# Values estimated by a neural network for materials that may not exist

crystal; symmetry; theory; lowest photon energy with direct absorption coefficient α_dir ≥ 1 μm⁻¹ [eV]
Mn4Zn3Sb3Rh3O24; P21; ML-r²SCAN shifted to the HSE06 gap; 1.9